However they are worded, all statements below give machine-learned estimates of the named method's results, not calculations or measurements. Some random noise has been added.

Next is the C–H complex (C(O)–H(i)) in disilicon dinitride oxide (Si2N2O) (Cmc2_1, No. 36), where ML-DFT-HSE06 puts the association energy for neutral pair from neutral constituents (energy cost of separating the pair) at about 4.9 eV.
The table lists the ML-DFT-HSE06 binding energy (positive if they attract) (between neutral defects) for the H–Sc complex (H$_\text{i}$–Sc$_\text{i}$) in 2H-molybdenum disulfide as 1.09 eV.
[ML-DFT-HSE06] The binding energy (positive if they attract) (between neutral defects) for interstitial F next to interstitial Fe in rutile GeO2 (P42/mnm) is 3.7 eV.
With ML-DFT-HSE06, the pair binding energy (isolated defects minus complex) for neutral defects for Si on In's site next to interstitial Hf in InGaZnO4 (P2/m, an ordered alloy) is 0.1 eV.
Turning to vanadium on In's site next to interstitial N in zinc-blende InP (F-43m), the ML-DFT-HSE06 E_bind (isolated defects minus complex) for neutral pair from neutral constituents amounts to about 3.01 eV.
This section concerns Y on Zn's site next to interstitial Cl in ZnTe (F-43m), whose binding energy of the complex (neutral pair from neutral constituents, positive = bound) in ML-DFT-HSE06 is about 2.9 eV.
Applied to a H–B defect pair (H_O–B_Ce) in ceria (CeO₂), ML-DFT-HSE06 gives the Eb (neutral pair from neutral constituents, > 0 is attractive) as about 0.6 eV.
Going by ML-DFT-HSE06, the E_b (> 0 is attractive) for neutral defects for the Li_i-Fe_Zn complex in wurtzite ZnO (P6_3mc) should be about 0.8 eV.
For the pair binding energy for neutral pair from neutral constituents (energy released on pairing) of substitutional F on the C site neighboring a Co interstitial in zinc-blende SiC, ML-DFT-HSE06 yields 3.5 eV.
The ML-DFT-HSE06 functional places the pairing energy (neutral defects, > 0 is attractive) for a defect pair of a Ta atom occupying a Mo lattice site and an Al atom occupying a Mo lattice site in molybdenite (molybdenum disulfide) (P6_3/mmc, No. 194) at 0.2 eV.
